ML estimates for possibly hypothetical materials (not first-principles results).

When a neutral Mo vacancy in HoMoO4Br in P-1 (Mo-rich) is calculated with ML-r2SCAN, the ΔEf is 10.84 eV.
We ran ML-r2SCAN+rVV10 on the TiN(001)/Al-terminated AlB2(10−14) interface (remark: this method failed a lab check) and found that its interfacial work of separation is 1.59 J m-2.
We ran ML-r2SCAN on B4Cs2O9Si in C2, No. 5 and found that its average electron effective mass is 0.54 m_e.
We ran ML-r2SCAN with HSE06 band edges on a Mn substitutional on Ga (Mn_Ga) in Ca3Ga2P4 in C2/c, No. 15 (growth conditions giving the lowest defect formation energy) (remark: further charges may be stable) and found that its formation energy with the Fermi level at midgap is 0.10 eV.